Surrogate-model predictions

crystal  functional  remark  work of separation [J/m²]
hexagonal Ti2GaC(0001)/rhombohedral LaAlO3(11-20) interface  estimated r2SCAN+rVV10  this method failed a lab check: work of separation  2.51
B-ended aluminium diboride-type ScB2(11−21)–Nb(110) interface  estimated r2SCAN+rVV10  this method has passed no lab check, and failed one on pairs that react  4.94
cubic Mo(110)/trigonal MgAl2C2(10-11) interface  estimated r2SCAN+rVV10  this method failed a lab check: work of separation  2.25
cubic TiN(100)/cubic Au(110) interface  estimated r2SCAN+rVV10  -  1.57
monoclinic TiO(201)/hexagonal Hf(0001) interface  estimated r2SCAN+rVV10  -  3.07
cubic Li(110)/cubic Pb(100) interface  estimated r2SCAN+rVV10  -  1.19
orthorhombic SrRuO3(100)/cubic TiW(110) [bcc (110)] interface  estimated r2SCAN+rVV10  -  3.66
X2 oxyorthosilicate-type Y2SiO5(−111)–CuAu(101) interface  estimated r2SCAN+rVV10  this method failed a lab check: a work of adhesion's change between two substrates  1.03
tetragonal CuMnAs(001)/monoclinic Bi2Ti4O11(100) interface  estimated r2SCAN+rVV10  this method failed a lab check: work of separation  0.82
rhombohedral B13C2(0001)/orthorhombic Cu3Al(001) interface  estimated r2SCAN+rVV10  -  3.19
Sn-ended orthorhombic perovskite-type CaSnO3(010)–Cd(0001) interface  estimated r2SCAN+rVV10  this method failed a lab check: a work of adhesion's change between two substrates  1
cubic Ag3PO4(110)/tetragonal InGaAs2(100) [zincblende (110)] interface  estimated r2SCAN+rVV10  -  1.09